Estimates for ideal, clean interfaces

WC(11$\bar{2}$0)/CuBS$_2$(103) / surrogate r2SCAN+rVV10 (remark: this method failed a lab check: work of separation) / work of separation 2.04 J/m²
Cu(111)/SrGd$_2$O$_4$(100) / surrogate r2SCAN+rVV10 (remark: this method failed a lab check: work of separation) / work of separation 0.65 J/m²
R-3c Zr3O(0001) on Pmmn Cu3Al(001) / surrogate r2SCAN+rVV10 / work of separation 3.66 J/m²
Hf$_3$Si$_2$(100)/RbHoO$_2$(0001) / surrogate r2SCAN+rVV10 (remark: this method failed a lab check: work of separation) / work of separation 0.36 J/m²
CuAu$_3$(100)/Ir(111) / surrogate r2SCAN+rVV10 / work of separation 3.67 J/m²
FeRh(110)/Rb$_2$Se(110) / surrogate r2SCAN+rVV10 (remark: this method failed a lab check: work of separation) / work of separation 0.88 J/m²
P(010)/BaAgSb(0001) / surrogate r2SCAN+rVV10 / work of separation 0.55 J/m²
NiSi$_2$(111)/Bi$_2$Ti$_4$O$_{11}$(20$\bar{1}$) / surrogate r2SCAN+rVV10 (remark: this method failed a lab check: work of separation) / work of separation 0.97 J/m²
Cu$_3$Au(110)/Ru(10$\bar{1}$1) / surrogate r2SCAN+rVV10 / work of separation 3.86 J/m²
Ti$_5$Si$_3$(10$\bar{1}$1)/Mo$_2$C(101) / surrogate r2SCAN+rVV10 / work of separation 4.57 J/m²
Pd$_4$S(100)/Fe(100) / surrogate r2SCAN+rVV10 / work of separation 3.27 J/m²
YbPd(110)/Ti$_6$O(10$\bar{1}$0) / surrogate r2SCAN+rVV10 / work of separation 2.8 J/m²